Estimates for ideal, clean interfaces

ML-predicted r2SCAN+rVV10 run on Cu(111) grown on PdS(101) (remark: this method failed a lab check: work of separation) finished: ideal work of separation = 1.9 J/m^2
ML-predicted r2SCAN+rVV10 run on Si(100) grown on SiSe₂(110) finished: ideal work of separation = 0.4 J/m^2
ML-predicted r2SCAN+rVV10 run on CoSn₂(101) grown on NiSi₂(111) finished: ideal work of separation = 1.7 J/m^2
ML-predicted r2SCAN+rVV10 run on Ga₂AsP(100) [zincblende (110)] grown on K₂Te(110) finished: ideal work of separation = 0.6 J/m^2
ML-predicted r2SCAN+rVV10 run on Nb₅B₆(010) grown on hexagonal MoS₂(0001) (remark: this method failed a lab check: work of separation) finished: ideal work of separation = 1.8 J/m^2
ML-predicted r2SCAN+rVV10 run on Zr₂Se(010) grown on Sb₂Te₂Se(0001) (remark: this method failed a lab check: work of separation) finished: ideal work of separation = 1.8 J/m^2
ML-predicted r2SCAN+rVV10 run on Au(111) grown on Pd₄S(001) finished: ideal work of separation = 2.8 J/m^2
ML-predicted r2SCAN+rVV10 run on Cu₂MgSiS₄(010) grown on Pr₂O₂S(011̄1) finished: ideal work of separation = 0.6 J/m^2
ML-predicted r2SCAN+rVV10 run on BP(111)A grown on CuScO₂(101̄0) finished: ideal work of separation = 1.8 J/m^2
ML-predicted r2SCAN+rVV10 run on LuRh₂(100) grown on GdScO₃(100) (remark: this method failed a lab check: work of separation) finished: ideal work of separation = 2.2 J/m^2
ML-predicted r2SCAN+rVV10 run on P-3m1 Zr5Te6(11-20) on Pm-3m TbZn(110) finished: ideal work of separation = 1.8 J/m^2
ML-predicted r2SCAN+rVV10 run on GeF₂(100) grown on MgSiN₂(010) finished: ideal work of separation = 1.4 J/m^2
ML-predicted r2SCAN+rVV10 run on ZrB₂(101̄1) grown on Fe₂O₃(101̄1) (remark: this method failed a lab check: work of separation) finished: ideal work of separation = 3.2 J/m^2
ML-predicted r2SCAN+rVV10 run on TaRuSb(110) grown on CsBr(110) finished: ideal work of separation = 0.8 J/m^2
ML-predicted r2SCAN+rVV10 run on Ge(110) grown on InGaO₃(0001) finished: ideal work of separation = 1.6 J/m^2
ML-predicted r2SCAN+rVV10 run on AgMg(110)/NaCl(110) (rock salt type) interface (remark: this method failed a lab check: a work of adhesion's change between two substrates) finished: ideal work of separation = 0.5 J/m^2
ML-predicted r2SCAN+rVV10 run on Pm-3m TmMg(110) on P63/mmc GaSe(0001) (remark: this method failed a lab check: work of separation) finished: ideal work of separation = 1.2 J/m^2
ML-predicted r2SCAN+rVV10 run on CuAu(001) grown on SrCl₂(111) (remark: this method failed a lab check: work of separation) finished: ideal work of separation = 0.6 J/m^2
ML-predicted r2SCAN+rVV10 run on Al(100) grown on Si(111) (remark: this method failed a lab check: work of separation) finished: ideal work of separation = 2.2 J/m^2
ML-predicted r2SCAN+rVV10 run on RuAl₂(101) grown on Ca₂Si(001) finished: ideal work of separation = 1.8 J/m^2
ML-predicted r2SCAN+rVV10 run on V(100) grown on CuAu(001) finished: ideal work of separation = 4.8 J/m^2
ML-predicted r2SCAN+rVV10 run on Pm-3n V3Sb(100) on R-3c Al2O3(01-12) (remark: this method failed a lab check: work of separation) finished: ideal work of separation = 2.1 J/m^2
ML-predicted r2SCAN+rVV10 run on Pt₃Te₄(0001) grown on tetragonal PbTiO₃(100) (remark: this method failed a lab check: work of separation) finished: ideal work of separation = 0.4 J/m^2
ML-predicted r2SCAN+rVV10 run on TaN(101̄0) [P6̄m2] grown on LaInO₃(100) (remark: this method failed a lab check: work of separation) finished: ideal work of separation = 1.6 J/m^2